## Sr3La3Zn4 (Amm2)
ML-DFT (r2SCAN) results
L*: 83.0

## Lu6ThGe5Mo4Rh9 (Pm, #6)
ML-DFT (r2SCAN) results
L*: 78.0

## Sc2Cu4Ge2BiS3 (P222)
ML-DFT (r2SCAN) results
L*: 73.2

## Ba2EuGa3Ni3 (P-62m, #189)
ML-DFT (r2SCAN) results
L*: 75.7

## NbRh4Ge2 (P42/mnm, #136)
ML-DFT (r2SCAN) results
L*: 81.9

## UMg3 (Pm-3m, #221)
ML-DFT (r2SCAN) results
L*: 79.4

## ordered HfIn0.5Ga1.5 (Fmmm, #69)
ML-DFT (r2SCAN) results
L*: 78.5

## La2AlGa8 (P4/mmm, #123)
ML-DFT (r2SCAN) results
L*: 87.9